1. SrMn(SO4)2 (Pm): ML-HSE estimated band gap 6.3 eV